Estimated by a model fitted to DFT

## ScB12(110) (Fm-3m) covered by RuO2(100) (P4_2/mnm)
ML-predicted r²SCAN+rVV10 results
work of separation W_sep: 4.62 J/m^2

## P63/mmc Co(0001) on Cmcm Zr3AlN(001)
ML-predicted r²SCAN+rVV10 results
work of separation W_sep: 3.77 J/m^2

## Ti(10-10) (P6_3/mmc) covered by W5Si3(110) (I4/mcm)
ML-predicted r²SCAN+rVV10 results
work of separation W_sep: 4.78 J/m^2

## Fm-3m Au(100) on Pm-3n Nb3Pt(100)
ML-predicted r²SCAN+rVV10 results
work of separation W_sep: 3.82 J/m^2